{"compound": "YNiGe", "space_group": "P6_3/mmc, hexagonal", "system": "(0001) surface", "method": "ML-GGA-PBEsol", "specific surface energy [J/m²]": 1.62}
{"compound": "Sr2MgMn6V2Ru4O24", "space_group": "Amm2, orthorhombic", "method": "ML-r²SCAN+U", "shear modulus [GPa]": 78}